Estimated by a model fitted to DFT

| formula | symmetry | system | functional | remark | result |
|---|---|---|---|---|---|
| zinc-blende GaAs | F$\bar{4}$3m, No. 216 | yttrium–nitrogen complex (Y$_\text{Ga}$–N$_\text{As}$) | estimated DFT-HSE06 | - | binding energy of the complex (Fermi energy at the conduction band edge, positive if bound) 0.69 eV |
| 4H-SiC | P6$_{3}$mc, No. 186 | scandium–rhenium complex (Sc$_\text{Si}$–Re$_\text{C}$) | ML-predicted DFT-HSE06 | shallow levels aren't counted | (+/0) charge transition level below the CBM 0.99 eV |
| ordered ferroelectric Hf$_{0.5}$Zr$_{0.5}$O$_{2}$ | - | migration of the calcium interstitial, 2+ charge state | ML-DFT-HSE06 | - | migration barrier 2.19 eV |
| zinc-blende ZnTe | - | migration of the ruthenium interstitial, neutral charge state | surrogate DFT-r2SCAN | - | migration barrier 0.86 eV |
| zinc-blende CdTe | - | migration of the sulfur interstitial, 2+ charge state | ML-DFT-r2SCAN | - | migration barrier 0.65 eV |
| C | Fd-3m | O migration by the vacancy mechanism, diamond-cubic, on C's site, paired with a vacancy of C, charge 0 | estimated DFT-r2SCAN | - | migration barrier 6.35 eV |
| diamond cubic Si | Fd-3m | S on Si's site next to interstitial Cr | ML-estimated DFT-HSE06 | - | binding energy of the complex (Fermi energy at the conduction band edge, positive if bound) 1.4 eV |
| alpha-Al$_{2}$O$_{3}$ | R$\bar{3}$c, No. 167 | germanium–chlorine complex (Ge$_\text{Al}$–Cl$_\text{O}$) | ML-DFT-HSE06 | shallow levels aren't counted | (2+/0) charge transition level above the VBM 4.91 eV |
| α-quartz SiO$_{2}$ | - | cadmium–arsenic complex (Cd$_\text{Si}$–As$_\text{Si}$) | ML-DFT-HSE06 | shallow levels aren't counted | (-/3-) charge transition level above the VBM 6.23 eV |
| Si$_{2}$N$_{2}$O | Cmc2$_{1}$, No. 36 | silicon–gallium complex (Si$_\text{O}$–Ga$_\text{Si}$) | surrogate DFT-HSE06 | shallow levels aren't counted | (3+/2+) charge transition level above the VBM 0.83 eV |
| zinc-blende Si$_{0.5}$Ge$_{0.5}$ | - | phosphorus–boron complex (P$_\text{Ge}$–B$_\text{Ge}$), chemically ordered alloy | ML-predicted DFT-HSE06 | - | binding energy of the complex (neutral pair from neutral constituents, positive if bound) 1.3 eV |
| monoclinic HfO$_{2}$ | - | molybdenum–indium complex (Mo$_\text{Hf}$–In$_\text{Hf}$) | surrogate DFT-HSE06 | - | binding energy of the complex (In$_\text{Hf}$[-] + Mo$_\text{Hf}$[+] -> (In$_\text{Hf}$-Mo$_\text{Hf}$)[0], positive if bound) 0.32 eV |
| wurtzite ZnO | P63mc | Sn on Zn's site next to Ta on Zn's site | estimated DFT-HSE06 | - | binding energy of the complex (Sn$_\text{Zn}$[+] + Ta$_\text{Zn}$[+] + e⁻ -> (Sn$_\text{Zn}$-Ta$_\text{Zn}$)[+], positive if bound) 0.22 eV |
| GaN | P63mc | Nb migration by the vacancy mechanism, wurtzite, on Ga's site, paired with a vacancy of Ga, charge -2 | ML-DFT-r2SCAN | - | migration barrier 2.44 eV |
| A-type La$_{2}$O$_{3}$ | - | indium–germanium complex (In$_\text{La}$–Ge$_\text{La}$) | surrogate DFT-HSE06 | shallow levels aren't counted | (3-/5-) charge transition level above the VBM 4.88 eV |
| bixbyite In$_{2}$O$_{3}$ | - | migration of the chromium interstitial, 2+ charge state | ML-predicted DFT-r2SCAN | - | migration barrier 1.16 eV |
| rutile SnO$_{2}$ | - | migration of the chromium interstitial, 2+ charge state | estimated DFT-HSE06 | - | migration barrier 1.07 eV |
| β-Si$_{3}$N$_{4}$ | - | potassium–tin complex (K$_\text{i}$–Sn$_\text{Si}$) | surrogate DFT-HSE06 | - | binding energy of the complex (Sn$_\text{Si}$[2-] + K$_\text{i}$[+] -> (Sn$_\text{Si}$-K$_\text{i}$)[-], positive if bound) 1.81 eV |
| BN | F-43m | Li on B's site next to S on N's site | estimated DFT-HSE06 | shallow levels aren't counted | (0/-) charge transition level above the VBM 1.33 eV |
| zinc-blende GaSb | - | migration of the manganese interstitial, neutral charge state | estimated DFT-r2SCAN | - | migration barrier 0.36 eV |
| 2H-WSe$_{2}$ | - | potassium–lithium complex (K$_\text{i}$–Li$_\text{W}$) | surrogate DFT-HSE06 | - | binding energy of the complex (Fermi energy at mid-gap, positive if bound) 1.23 eV |
| tetragonal TiSrO$_{3}$ | I4/mcm, No. 140 | hafnium–fluorine complex (Hf$_\text{Ti}$–F$_\text{O}$) | ML-estimated DFT-HSE06 | - | binding energy of the complex (F$_\text{O}$[+] + Hf$_\text{Ti}$[0] -> (F$_\text{O}$-Hf$_\text{Ti}$)[+], positive if bound) -0.18 eV |
| Cu2O | Pn-3m | C on O's site next to a vacancy of O | surrogate DFT-HSE06 | - | binding energy of the complex (C$_\text{O}$[0] + V$_\text{O}$[0] -> (C$_\text{O}$-V$_\text{O}$)[0], positive if bound) 0.28 eV |
| beta-Ga$_{2}$O$_{3}$ | C2/m, No. 12 | carbon–carbon complex (C$_\text{O}$–C$_\text{Ga}$) | ML-DFT-HSE06 | shallow levels aren't counted | (3+/+) charge transition level above the VBM 2.5 eV |
| m-ZrO$_{2}$ | - | chromium–antimony complex (Cr$_\text{i}$–Sb$_\text{Zr}$) | ML-estimated DFT-HSE06 | - | binding energy of the complex (Sb$_\text{Zr}$[+] + Cr$_\text{i}$[+] -> (Sb$_\text{Zr}$-Cr$_\text{i}$)[2+], positive if bound) 0.02 eV |
| rutile GeO$_{2}$ | - | migration of the cobalt interstitial, 2+ charge state | ML-DFT-r2SCAN | - | migration barrier 0.54 eV |
| rhombohedral YOF | - | migration of the ruthenium interstitial, 2+ charge state | surrogate DFT-r2SCAN | - | migration barrier 2.62 eV |
| zinc-blende InP | F$\bar{4}$3m, No. 216 | zirconium–fluorine complex (Zr$_\text{In}$–F$_\text{P}$) | surrogate DFT-HSE06 | shallow levels aren't counted | (+/0) charge transition level above the VBM 1.29 eV |
| α-SnO | P4/nmm, No. 129 | magnesium–germanium complex (Mg$_\text{Sn}$–Ge$_\text{Sn}$) | estimated DFT-HSE06 | shallow levels aren't counted | (0/2-) charge transition level above the VBM 0.5 eV |
| anatase TiO$_{2}$ | - | vacancy-assisted diffusion of substitutional iron on titanium sites, 3- charge state | ML-predicted DFT-HSE06 | - | migration barrier 2.25 eV |
| CuAu-type In$_{0.5}$Ga$_{0.5}$As | - | fluorine–fluorine complex (F$_\text{As}$–F$_\text{As}$), chemically ordered alloy | estimated DFT-HSE06 | - | binding energy of the complex (F$_\text{As}$[0] + F$_\text{As}$[2+] -> (F$_\text{As}$-F$_\text{As}$)[2+], positive if bound) 1.07 eV |
| Ge-I | - | nitrogen–copper complex (N$_\text{i}$–Cu$_\text{i}$) | ML-DFT-HSE06 | shallow levels aren't counted | (+/0) charge transition level below the CBM 0.66 eV |